ML-r²SCAN gives Zn$_{2}$Pt$_{8}$Sb in Amm2, no. 38 an elastic constant (C66) of 72.8 GPa.
ML-r²SCAN gives CoO$_{5}$ in Cmmm, no. 65 an elastic constant (C66) of 29.0 GPa.
ML-r²SCAN gives Ni$_{2}$RhF$_{6}$ in Pnnm, no. 58 an elastic constant (C66) of 42.5 GPa.
ML-r²SCAN predicts that NaPd$_{2}$(PO$_{4}$)$_{2}$ in Fddd, no. 70 has an elastic constant (C66) of 44.0 GPa.
ML-r²SCAN gives Pd$_{4}$AuO$_{4}$ in I4/m, no. 87 an elastic constant (C66) of 37.8 GPa.
ML-r²SCAN gives HfTi$_{3}$In$_{2}$Co$_{4}$ in P4/mbm, no. 127 an elastic constant (C66) of 77.1 GPa.
ML-r²SCAN+rVV10 predicts that C25H32N2O7 in P1 has an elastic constant (C66) of 6.5 GPa.
ML-r²SCAN predicts that Hf2FeGe2 in C2/m has an elastic constant (C66) of 101.2 GPa.
ML-r²SCAN gives ScIrCuGe$_{2}$ in I4/mmm, no. 139 an elastic constant (C66) of 47.3 GPa.
ML-r²SCAN gives Ti$_{3}$MoCo$_{3}$ in Cmcm, no. 63 an elastic constant (C66) of 56.8 GPa.
ML-r²SCAN gives lithium orthosilicate in P$\bar{1}$, no. 2 an elastic constant (C66) of 56.8 GPa.
ML-r²SCAN and HSE06 predicts that ZnCuF$_{4}$ in Cmc2$_{1}$, no. 36 has an elastic constant (C66) of 25.1 GPa.
ML-r²SCAN+U predicts that Ba$_{2}$CoF$_{7}$ in C2/c, no. 15 has an elastic constant (C66) of 20.3 GPa.
ML-r²SCAN predicts that Ba$_{4}$CaMg$_{7}$Zr$_{5}$ in I4/mmm, no. 139 has an elastic constant (C66) of 21.6 GPa.
ML-r²SCAN gives BaSn$_{6}$Te$_{6}$S in P2, no. 3 an elastic constant (C66) of 18.3 GPa.
ML-r²SCAN gives CrIn$_{5}$Sb$_{3}$Pd$_{12}$ in Cmcm, no. 63 an elastic constant (C66) of 44.0 GPa.